Rough figures, taken from calculations and perturbed at random

| crystal | symmetry | system | method | remark | result |
|---|---|---|---|---|---|
| polar orthorhombic HfO2 | - | complex of silicon substituting for hafnium and yttrium on the hafnium site | approximate HSE06 | - | charge-neutral pair binding energy 0.7 eV |
| wurtzite AlN | - | complex of Ti substituting for Al and Zr on the Al site | approximate HSE06 | - | defect-pair binding energy for Ti_Al(-1) + Zr_Al(0) → Ti_Al–Zr_Al(-1) 0.89 eV |
| monoclinic ZrO2 | - | Cl on O's site next to a vacancy of O | approximate HSE06 | - | ε(+3/+2) above the valence band maximum 3.88 eV |
| HfZrO4 | Pc | Ti_Hf substitutional defect and the N_O substitutional defect on neighbouring sites, an ordered alloy | approximate HSE06 | - | (+1/-1) level measured from the valence band maximum 1.65 eV |
| beta-Ga2O3 | C2/m | Hf on the Ga sublattice as a nearest neighbour of the C_O substitutional defect | approximate HSE06 | the host may rearrange around C_O–Hf_Ga(+2) | binding energy of the pair in charge state +2 -0.11 eV |
| HfSiO4 | I41/amd | H migration by the interstitial mechanism, zircon-type, charge -1 | approximate r2SCAN | - | long-range migration barrier (in all three dimensions) 0.04 eV |
| germanium | - | B on Ge moving with a neighbouring V_Ge in charge state -2, unpaired electrons: 1 | approximate r2SCAN | The search reached its limit of time before it had tried every likely hop, so a lower path is likelier than usual; At the lowest form or the saddle a carrier is only weakly bound, and spreads over much of the supercell | hopping barrier for long-range diffusion (in all three dimensions) 2.22 eV |
| rutile (TiO2) | - | nearest-neighbour configuration of Ga at a site normally held by Ti and an empty O lattice site | approximate HSE06 | sensitive to the host's soft mode | +1/0 thermodynamic level (from VBM) 3.35 eV |
| 2H-MoS2 | P63/mmc | Se on S's site next to interstitial H | approximate HSE06 | - | transition level above valence band (+1/0) 1.14 eV |
| Si | - | Br interstitial, q = +1, diamond-cubic | approximate r2SCAN | The program warned of excitonic_instability at the lowest form or on the highest hop, so an electronic state may not be the lowest; At the highest saddle the closed shell isn't the lowest electronic state; If the spin changes on the way, to 2 unpaired electrons, the barrier in r2SCAN in the smaller cell could be as low as 1.60 eV | long-range migration barrier (in all three dimensions) 2.26 eV |
| hexagonal GaN | - | nearest-neighbour pair of the Fe_Ga substitutional defect and Be on the Ga sublattice | approximate HSE06 | - | association energy for Be_Ga(-1) + Fe_Ga(0) → Be_Ga–Fe_Ga(-1) -0.02 eV |
| α-Al2O3 | - | Si_Al-O_i pair | approximate HSE06 | - | (+2/+1) level measured from the valence band maximum 0.73 eV |
| MgO | - | diffusing As interstitials [+3], rock-salt | approximate HSE06 | - | migration barrier (in all three dimensions) 1.31 eV |
| cubic Y2O3 | Ia-3 | nearest-neighbor pair of Zr on the Y site and substitutional Ca on the Y sublattice | approximate HSE06 | - | +1/0 charge-state transition energy above the VBM 0.15 eV |
| In2O3 | Ia-3 | S on the O site paired with a O vacancy in the +2 charge state, bixbyite | approximate HSE06 | - | kinetic barrier to long-range diffusion (in all three dimensions) 2.63 eV |
| cubic InP | F-43m | Mg replacing an In atom beside Be substituting for In | approximate HSE06 | - | binding energy of the complex formed via Be_In(-1) + Mg_In(-1) + 2 h⁺ → Be_In–Mg_In(0) 0.69 eV |
| YOF | R-3m | -2 state of C on interstitial sites, rhombohedral | approximate r2SCAN | At the highest saddle the closed shell isn't the lowest electronic state | long-range migration barrier (within the (0 0 1) plane) 2.59 eV |
| zinc-blende ZnTe | - | -1 state of mobile interstitial Cl | approximate HSE06 | - | migration barrier (in all three dimensions) 1.03 eV |
| bulk hexagonal BN | - | vacancy left by a missing B atom next to the N monovacancy | approximate HSE06 | the host may rearrange around v_B–v_N(+1) | position of the +1/0 level above the VBM 0.82 eV |
| 4H-SiC | - | interstitial Zr atom with charge +4 | approximate r2SCAN | - | migration enthalpy (within the (0 0 1) plane) 2.02 eV |
| NiSi2 | Fm-3m | F atom at an interstitial site, fluorite-type | approximate r2SCAN | - | rate-limiting migration barrier (in all three dimensions) 1.33 eV |
| α-quartz SiO2 | - | nearest-neighbor pair of zirconium substituting for silicon and a sulfur atom occupying an oxygen site | approximate HSE06 | some electrons of S_O–Zr_Si(-2) may be the host's own | -1/-2 level, VBM-referenced 6.76 eV |
| C-type Sc2O3 | - | complex of an Al_Sc substitution and a Sc vacancy | approximate HSE06 | the host may rearrange around Al_Sc–v_Sc(+1); the host may rearrange around v_Sc(+1) | binding energy associated with Al_Sc(0) + v_Sc(+1) → Al_Sc–v_Sc(+1) 0.79 eV |
| 2H-WS2 | P63/mmc | C on S's site next to Nb on W's site | approximate HSE06 | - | pair binding energy (C_S(-1) + Nb_W(-1) → C_S–Nb_W(-2)) -0.69 eV |